Rough figures, taken from calculations and perturbed at random

Ca on Hf's site next to Lu on Hf's site in baddeleyite-type HfO2 was studied in approximate HSE06, where its binding energy (positive if they attract) (Ca_Hf(-2) + Lu_Hf(-1) → Ca_Hf–Lu_Hf(-3)) equals -0.35 eV.
Within approximate HSE06, In occupying one Si site and an interstitial C atom side by side in Si-I is found to have a stabilization energy of the pair in In_Si(-1) + C_i(+1) → In_Si–C_i(0) of 1.29 eV.
A complex of one Na atom in place of a host Mg atom and Ti substituting for Mg at nearest-neighbour separation in rock-salt MgO was studied in approximate HSE06, where its binding energy (positive if they attract) (between neutral defects) equals 4.55 eV.
Within approximate HSE06, a Be_Al substitution beside Be substituting for Al in 2H-AlN is found to have an energy released by the reaction Be_Al(-1) + Be_Al(0) → Be_Al–Be_Al(-1) of 0.55 eV.
Within approximate HSE06, Be in place of one B atom beside Al substituting for B in bulk hexagonal BN is found to have an energy lowering upon pairing, Al_B(0) + Be_B(0) → Al_B–Be_B(0) of 0.55 eV.
Within approximate HSE06, Sr substituting for La next to Ca on the La sublattice in rhombohedral LaAlO3 (R-3c) is found to have a defect-pair binding energy for Ca_La(+1) + Sr_La(0) → Ca_La–Sr_La(+1) of 0.18 eV.
The Al_Si substitutional defect in the first coordination shell of Al on the Si sublattice in low quartz (SiO2) was studied in approximate HSE06, where its charge-conserving binding energy for Al_Si(0) + Al_Si(+1) → Al_Si–Al_Si(+1) equals 0.64 eV.
Within approximate HSE06, a V_O vacancy beside lanthanum in place of one hafnium atom in Hf0.5Zr0.5O2 in hafnia's polar orthorhombic form, with Hf and Zr in alternate (001) planes is found to have a fixed-charge binding energy for La_Hf(-1) + v_O(-1) → La_Hf–v_O(-2) of -0.19 eV.
One As atom in place of a host Ge atom directly beside a single H interstitial in rutile GeO2 (P42/mnm) was studied in approximate HSE06, where its pair binding energy at total charge 0 equals 0.87 eV.
Within approximate HSE06, one Se atom in place of a host As atom as a nearest neighbour of interstitial H in zinc-blende GaAs (F-43m) is found to have a binding energy in the neutral charge state of 2.11 eV.
Within approximate HSE06, a vacancy of O next to interstitial H in cuprite Cu2O (remark: the atom fills the vacancy) is found to have a binding energy (positive if they attract) (v_O(0) + H_i(+1) → v_O–H_i(+1)) of 0.69 eV.
Al at a site normally held by Zn immediately neighbouring Al at a site normally held by Zn in zinc-blende ZnSe (F-43m) was studied in approximate HSE06, where its complex binding energy with E_F at the valence band's top equals -0.67 eV.
A nearest-neighbor pair of magnesium in place of one aluminum atom and a C_Al substitution in sapphire (Al2O3) was studied in approximate HSE06 (remark: C_Al–Mg_Al(-5) has rearranged away from the named sites; the host may rearrange around C_Al–Mg_Al(-5); some electrons of C_Al–Mg_Al(-5) may be the host's own; C_Al–Mg_Al(-5) may not be converged; the host may rearrange around C_Al(-3)), where its binding energy associated with C_Al(-3) + Mg_Al(-1) + e⁻ → C_Al–Mg_Al(-5) equals -0.68 eV.
A nearest-neighbor pair of a Hf atom occupying an Y site and a Ca atom occupying an Y site in C-type Y2O3 was studied in approximate HSE06, where its E_B (neutral) equals 5.09 eV.
A vacancy of W next to interstitial H in bulk 2H-WSe2 was studied in approximate HSE06, where its binding energy (positive if they attract) (v_W(-2) + H_i(0) → v_W–H_i(-2)) equals 1.92 eV.
A C atom occupying an As site next to the Al vacancy in zinc-blende AlAs (F-43m) was studied in approximate HSE06 (remark: C_As–v_Al can rearrange into a lower defect; v_Al can rearrange into a lower defect), where its binding energy evaluated at mid-gap equals -0.5 eV.
Within approximate HSE06, the Ti_Ga-H_i complex in β-Ga2O3 is found to have a binding energy, neutral complex from neutral partners of 0.5 eV.
Within approximate HSE06, substitutional N on the O site next to the S_O substitutional defect in wurtzite ZnO (remark: N_O–S_O(+4) may not be converged; N_O–S_O can rearrange into a lower defect; the host may rearrange around N_O(+3); the host may rearrange around S_O(+2)) is found to have a binding energy when E_F lies at the valence band's top of 0.89 eV.
Substitutional Mg on the Zr site adjacent to La substituting for Zr in monoclinic ZrO2 (P21/c) was studied in approximate HSE06, where its binding energy (positive if they attract) (Fermi level at the conduction band's bottom) equals -0.26 eV.
A complex of a B_C substitution and N in place of one C atom in zinc-blende SiC was studied in approximate HSE06, where its association energy for B_C(0) + N_C(+1) → B_C–N_C(+1) equals -0.08 eV.
Within approximate HSE06, As on N's site next to interstitial N in wurtzite GaN (remark: As_N–N_i(-1) is lower with its parts further apart) is found to have an energy gain upon As_N(0) + N_i(-1) → As_N–N_i(-1) of -0.42 eV.
Within approximate HSE06, the nearest-neighbour configuration of a single P vacancy and substitutional C on the P site in zinc-blende InP is found to have a binding energy for all-neutral constituents of 1.66 eV.
B on the Si site next to substitutional B on the Si sublattice in β-Si3N4 was studied in approximate HSE06 (remark: the host may rearrange around B_Si–B_Si(0)), where its binding energy with pair and constituents neutral equals 0.8 eV.
The O_F-V_Ca complex in fluorite CaF2 was studied in approximate HSE06 (remark: O_F–v_Ca(+1) can rearrange into a lower defect; the host may rearrange around O_F–v_Ca(+1); O_F–v_Ca can rearrange into a lower defect; the host may rearrange around O_F(+1); the host may rearrange around v_Ca(0)), where its charge-conserving binding energy for O_F(+1) + v_Ca(0) → O_F–v_Ca(+1) equals 3.12 eV.